Ti2AuGa(112) (#139); ML-r²SCAN; vacuum work function: 4.32 eV
Mg3Re on amorphous Al2O3; ML-r²SCAN (remark: a learned potential made the glass; this method failed a lab check); eWF: 3.35 eV
Mg3SiB4(11-23) (#187); ML-r²SCAN; surface energy: 1.41 J/m2
C16H28N2Te10PtS4 (#2); ML-r2SCAN+rVV10; formation energy per atom: -0.09 eV/atom
film of Cu(100) (Fm-3m) on In2O3(110) (Ia-3); ML-r2SCAN+rVV10 with HSE06 band edges (remark: this method failed a lab check); n-type Schottky barrier height: -0.10 eV
Hf2Te(100) (C2/m)/Ta4AlC3(0001) (P6_3/mmc) interface; ML-r2SCAN+rVV10 (remark: this method failed a lab check); work of interfacial separation: 2.67 J/m2
Rb3SeH5 (#7); ML-r²SCAN; low-frequency dielectric constant: 7.2
RbPd2Pt3 (#191); ML-r²SCAN; ρ(300 K): 19.3 μΩ·cm
Ba8Zn2GaFeRhAu2 (#71); ML-PBEsol + spin-orbit coupling; ρ(300 K): 129 μΩ·cm
CePdSn (#189); ML-r²SCAN; shear modulus: 41.1 GPa
SrBi4ZnO12 (#11); ML-r2SCAN+rVV10 (remark: without LO-TO splitting); maximum zone-center phonon frequency (no LO-TO splitting): 655 cm-1
a-Te46Ge25Ga24Sb5; ML-r2SCAN+rVV10 (remark: a learned potential made the glass); mass density ρm: 5.43 g/cm3
SiO2(01-11) (P3_221)/Na2Te(110) (Fm-3m) heterojunction; ML-r2SCAN+rVV10 with HSE06 band edges; hole barrier from SiO2 into Na2Te: -3.83 eV
CrNi/a-HfO2 interface; ML-r²SCAN (remark: a learned potential made the glass; this method failed a lab check); eWF: 4.17 eV
BaCaSi8Ir4Pd4 (#38); ML-r²SCAN; plasma frequency: 3.37 eV
a-Ge41Te21Se20Sb18; ML-r2SCAN+rVV10 (remark: a learned potential made the glass); mass density ρm: 5.36 g/cm3
orthorhombic lanthanum rhodate, N(O); ML-HSE06 (remark: further charges may be stable); charge-state transition level (+/0) referenced to the VBM: 0.39 eV
Ga2Pt3O9 (#2), carriers: electrons; ML-HSE06 with spin-orbit coupling where it matters, over all directions; conduction-band effective mass: 1.23 m_0
Fm-3m NiO(100) on F-43m BeS(110); ML-r2SCAN+rVV10 with HSE06 band edges; hole barrier from NiO into BeS: 0.82 eV
interface between Sc5Si3 and Si(111), with interfacial Er; ML-r2SCAN with HSE06 band edges (remark: this method failed a lab check; 4f levels left out); n-type Schottky barrier height: 0.15 eV
NbB2TePF16 (#187); ML-r2SCAN+rVV10; conduction-band effective mass: 23.8 m_0
a-B2O3-SiO2-GeO2 (25.4 mol% SiO2 and 25.4 mol% GeO2, balance B2O3); ML-r2SCAN with HSE06's shift (remark: a learned potential made the glass; this method failed a lab check); predicted optical band gap (Tauc): 6.52 eV
OsIr3O8 (Immm), Ir and Os on each other's sites, charge: 0; ML-r²SCAN; formation energy of a pair of neighbouring anti-site defects: -0.07 eV
Zr3TiCuTe5As(110) (#65); ML-RPBE; DFT-RPBE OH adsorption energy: -1.10 eV